Machine-learning estimates for materials that may not exist (not first-principles results).

ML-r2SCAN meta-GGA predicts that La3Rh7As4 (C2/m) has a shear modulus of 55 GPa.
ML-r²SCAN with hybrid band edges predicts that the Ga0.7La0.3O0.91N0.39–InAlAs2 interface (remark: a learned potential made the glass; this method failed a lab check) has an electron barrier of 0.56 eV.
ML-r²SCAN+rVV10 predicts that glassy P18.8Ga13.6O67.5 (remark: a learned potential made the glass) has a formation energy of -2.28 eV/atom.
ML-HSE06 hybrid DFT predicts that a tellurium-on-arsenic substitution (TeAs) in Ga2Al2As2O9 (Pbam, No. 55) (remark: further charges may be stable) has a transition level above valence band (+1/0) of 3.31 eV.
ML-r²SCAN+rVV10 with HSE06 band edges predicts that Te (10-10) (P3121) with a PbTiO3 (110) (Pm-3m) overlayer has a valence offset (film less substrate) of -1.53 eV.
ML-r2SCAN meta-GGA predicts that the neutral vanadium vacancy (Vac_V) in V3S4 (C2/m, No. 12) (V-rich) has a formation energy of 2.82 eV.
ML-HSE06 + spin-orbit coupling gives the HgCdTe (68.75% Hg)/Cd0.875Mg0.125Se0.1875Te0.8125 heterojunction, pseudomorphic on CdTe(001) (remark: this method failed a lab check) an electron barrier from the first layer into the second of 0.77 eV.
ML-r2SCAN meta-GGA gives a NbB2 contact on InAlP2 (110) an interface energy of 1.21 J/m².
an ML model of the study of adsorption in HSE06 (starting from r²SCAN's structures) gives the (010) surface of Sr2PdGa5 (Cmcm, No. 63) an adsorption energy of H by HSE06 of -0.19 eV.
ML-r²SCAN+rVV10 predicts that glassy B22.2Sr22.2O55.6 (remark: a learned potential made the glass) has a formation energy of -2.98 eV/atom.
ML-r2SCAN meta-GGA predicts that SrCr3 (Pmmn, No. 59) has an estimated band gap of 0.00 eV.
ML-r2SCAN meta-GGA gives Cd2Ga2S5 (C2) a hole mass of 1.21 m_e.
ML-r2SCAN meta-GGA predicts that Sm3NS3 (Pnma, No. 62) has a mean lattice thermal conductivity with one isotope of each element at 300 K by the Boltzmann equation in r2SCAN of 2.34 W/(m K).
ML-r²SCAN+rVV10 predicts that the (10-2) surface of Sb3AsSe6 (P21/m, No. 11) (from the bulk band edges) has an ionization energy of 4.89 eV.
ML-r2SCAN meta-GGA predicts that the (001) surface of ScTaC2 (Pnma, No. 62) has a work function of 4.48 eV.
ML-r²SCAN with HSE06 band edges gives a TiB contact on ZnSe (110) (remark: this method failed a lab check) an electron barrier of 0.61 eV.
ML-r²SCAN+rVV10 and HSE06 gives TcH3C2O2F2 (P-1, No. 2) an electronic permittivity of 3.04.
ML-r2SCAN meta-GGA predicts that amorphous P50Si27Al23 oxide (remark: a learned potential made the glass) has a static dielectric constant of 4.35.
ML-r2SCAN meta-GGA gives RbTlF6 (R-3, No. 148) a shear modulus of 8.1 GPa.
ML-r2SCAN meta-GGA predicts that the (100) surface of Bi2GeS4 (Pnma, No. 62) has an ionization energy of 5.47 eV.
ML-HSE06 + spin-orbit coupling predicts that the InGaAs (25% In)/Al0.3125Ga0.6875P0.6875Sb0.3125 heterojunction, pseudomorphic on In0.25Ga0.75As(001) (remark: this method failed a lab check) has an electron barrier from the first layer into the second of 0.51 eV.
ML-r2SCAN meta-GGA predicts that a MoNi4 contact on BP (110) has an interface energy of 1.33 J/m².
ML-r²SCAN with hybrid band edges gives the Be0.9Lu0.1O0.64N0.27–4H-SiC interface (remark: a learned potential made the glass; this method failed a lab check) an electron barrier of 1.29 eV.
ML-r²SCAN+rVV10 with HSE06 band edges predicts that Au(001) on BeO(10−10) (wurtzite structure) has an electron barrier of 5.81 eV.
ML-r²SCAN+rVV10 gives NdRhO3 (011) (Pnma) deposited on As2Te3 (100) (C2/m) (remark: this method failed a lab check) a work of separation of 1.08 J/m².
ML-r2SCAN meta-GGA predicts that olivine-type NaSmGeO4 has a mean electron effective mass of 0.47 m_e.
ML-HSE06 + spin-orbit coupling gives the In0.3125Al0.125Ga0.5625N/GaN heterojunction, pseudomorphic on ZnO(0001) (remark: this method failed a lab check) a hole barrier from the first layer into the second of 0.18 eV.
ML-r2SCAN meta-GGA gives Ru2HfGe (Cmcm, No. 63) a formation energy of -0.55 eV/atom.
ML-r²SCAN with hybrid band edges gives the P0.6Hf0.4O1.7–InAlAs2 interface (remark: a learned potential made the glass; this method failed a lab check) an electron barrier of 2.89 eV.
ML-r²SCAN with HSE06 band edges predicts that a VCoSi contact on H-terminated diamond (111) (remark: this method failed a lab check) has an electron barrier of 4.81 eV.
ML-r²SCAN+rVV10 predicts that the Rb–S exchange defect in RbCrS2 (R-3m, No. 166) (charge: 0) has an energy to exchange two nearby atoms of 6.72 eV.
ML-r2SCAN meta-GGA gives the (11-21) surface of AcHg2 (P6/mmm, No. 191) a work function of 3.08 eV.